Surrogate-model predictions

Formula	Theory	Remark	W_sep [J/m^2]
GaSe(0001) (P-6m2) grown on Bi2Se3(0001) (R-3m)	ML-predicted r2SCAN+rVV10	-	0.23
NaCl(100) (Fm-3m) grown on CoAl2O4(100) (Fd-3m)	ML-predicted r2SCAN+rVV10	-	0.89
Mg(0001) on W2C(101) (ζ-Fe2N structure)	ML-predicted r2SCAN+rVV10	this method has passed no lab check, and failed one on pairs that react	2.66
LaPb3(111) (Pm-3m) grown on In(101) (I4/mmm)	ML-predicted r2SCAN+rVV10	-	1.09
NbGe2(10-10) (P6_222) grown on MgCu2(110) (Fd-3m)	ML-predicted r2SCAN+rVV10	-	3.14
Ti2GaN(0001) (P6_3/mmc) grown on NbIr3(111) (Pm-3m)	ML-predicted r2SCAN+rVV10	-	5.71
Ru(0001) (P6_3/mmc) grown on Cr3C2(100) (Pnma)	ML-predicted r2SCAN+rVV10	-	5.36
FeS2(100) (Pa-3) grown on InPO4(011) (Cmcm)	ML-predicted r2SCAN+rVV10	-	0.85
Pm-3m Pd3Sn(110) on I41/amd WB(001)	ML-predicted r2SCAN+rVV10	-	3.62
Ti(0001) (P6_3/mmc) grown on Ti3SiC2(0001) (P6_3/mmc)	ML-predicted r2SCAN+rVV10	-	5.52
ScSe(100) (Fm-3m) grown on AgScSe2(10-12) (P-3m1)	ML-predicted r2SCAN+rVV10	this method failed a lab check: work of separation	0.86
CoB(110) (Pnma) grown on Na(100) (Im-3m)	ML-predicted r2SCAN+rVV10	-	1.82
FeNi3(110) (Pm-3m) grown on Na(100) (Im-3m)	ML-predicted r2SCAN+rVV10	-	1.45
Pm-3m BaMoO3(111) on I-4 Ti3Ge(101)	ML-predicted r2SCAN+rVV10	-	3
PmPo(100) (Fm-3m) grown on NiO(100) (Fm-3m)	ML-predicted r2SCAN+rVV10	this method failed a lab check: work of separation	1.14
Nb3Ge(100) (Pm-3n) grown on Pt3Te4(0001) (R-3m)	ML-predicted r2SCAN+rVV10	-	2.17
Ba2ZrO4(001) (I4/mmm) grown on LiH(100) (Fm-3m)	ML-predicted r2SCAN+rVV10	-	0.66
Pnnm Ti2Se(100) on P4/nmm InBi(001)	ML-predicted r2SCAN+rVV10	-	1.82
Fd-3m LiGa(100) on P4/nmm ThOTe(001)	ML-predicted r2SCAN+rVV10	this method failed a lab check: work of separation	0.42
CuAl2(110) (I4/mcm) grown on YSe(100) (Fm-3m)	ML-predicted r2SCAN+rVV10	-	1.64
C2/c NdNbO4(22-1) on C2/c ZrMo2O8(20-1)	ML-predicted r2SCAN+rVV10	-	1.62
AlSb(111)B (F-43m) grown on SnS(100) (Pnma)	ML-predicted r2SCAN+rVV10	-	0.64
TaN(10-10) (P-6m2) grown on LaTe(100) (Fm-3m)	ML-predicted r2SCAN+rVV10	-	1.85
CaSe(100) (Fm-3m) grown on Ba3MgNb2O9(10-12) (P-3m1)	ML-predicted r2SCAN+rVV10	-	0.89